Machine-learning estimates, not calculations

| compound | space group | case | functional | remark | result |
|---|---|---|---|---|---|
| 2H-MoS2 | P63/mmc | complex of Nb in place of one Mo atom and Ta in place of one Mo atom | ML-predicted HSE06 | shallow levels aren't counted | (-1/-2) level measured from the valence band maximum 0.36 eV |
| Si-I | - | F_Si-Sb_Si complex | surrogate HSE06 | shallow levels aren't counted | thermodynamic charge transition level (+2/+1) from the valence band 0.33 eV |